A fitted model's guesses for materials that may not exist (not simulated directly).

With ML-r2SCAN+rVV10, we obtain for Cd(0001)/MoSi-terminated Mo3Si(001) (remark: this method failed a lab check) a work of separation of 2.1 J/m².

Calculations on the β-Al0.25In0.25Ga1.5O3/β-(Al0.75In0.25)2O3 heterojunction (substrate: β-In0.5Ga1.5O3(−201)) with an ML model of a dielectric-dependent hybrid+SOC (remark: this method failed a lab check) yield an electron barrier from the first layer into the second of 0.9 eV.

With ML-DFT (r2SCAN), we obtain for a crystalline Os3Ta electrode on HfSiO4 (remark: a learned potential made the glass; this method failed a lab check) an effective work function of 4.7 eV.

Calculations on a-(SiO2)0.526(ZrO2)0.304(La2O3)0.117(Al2O3)0.053 with ML-DFT (r2SCAN) (remark: a learned potential made the glass) yield a static dielectric constant of 12.